* Sr2CoNbO6 (Fm-3m): ML-r2SCAN+U static permittivity 23.7
* BaRhO<sub>4</sub> (Aea2): ML-r2SCAN meta-GGA hole mass 5.4 m_e
* calcium indium sulfide (CaIn<sub>2</sub>S<sub>4</sub>) (Cccm), vanadium atom occupying a Ca lattice site: ML-DD-RSH-CAM (remark: further charges may be stable) transition level above valence band (0/-1) 2.92 eV
* GaN (P63mc), In on Ga's site: ML-r2SCAN meta-GGA (remark: further charges may be stable) transition level above valence band (0/-1) 3.82 eV
* Sr<sub>2</sub>Si<sub>3</sub>O<sub>8</sub>(102) surface (P2<sub>1</sub>): ML-r2SCAN meta-GGA surface energy 0.99 J/m²
* calcium (Ca) (Im-3m), single copper impurity atom: ML-r2SCAN meta-GGA heat of solution from its element 0.72 eV
* calcium carbonate (CaCO<sub>3</sub>) (C2/c): ML-HSE06 hybrid DFT predicted band gap 7.03 eV
* GaGeAs(11-20) surface (P3m1): ML-r2SCAN+rVV10 surface energy 0.95 J/m²